- MnCoSi$_4$ (manganese cobalt silicide) [I4/m, tetragonal], (001)-oriented surface: ML-r2SCAN work function φ 4.63 eV
- Y-Ga-Sn compound YGaSn [I4$_1$md, tetragonal], (110)-oriented surface: ML-r2SCAN work function φ 4.05 eV
- Zr$_3$Ge (zirconium germanide) [P4$_2$/n, tetragonal], (130)-oriented surface: ML-r²SCAN+rVV10 work function φ 3.65 eV
- Co-Os-Pt compound Co$_{23}$OsPt$_8$ [Amm2, orthorhombic], (001)-oriented surface: ML-r2SCAN work function φ 4.91 eV